Crystal; Symmetry; Theory; Predicted E_gap [eV]
Fe11Ru5; Pm-3m, cubic; ML-r²SCAN; 0.0
SbGeS4; P2_12_12, orthorhombic; ML-r²SCAN; 1.6